Values estimated by a neural network for real and hypothetical materials (not simulated directly):

crystal  theory  remark  low-frequency dielectric constant
amorphous Ta50Ge39Al11 oxynitride with 19% N  ML-r²SCAN  a learned potential made the glass  13.7
amorphous Ga63Sn33Zn4 oxide  ML-r²SCAN  a learned potential made the glass  12.8